Q: What does ML-r²SCAN+rVV10, quasi-harmonic to first order give for silicon phosphide in I4/m?
A: The r2SCAN-calculated average linear thermal expansivity at T = 300 K is 5.4 ×10⁻⁶ K⁻¹.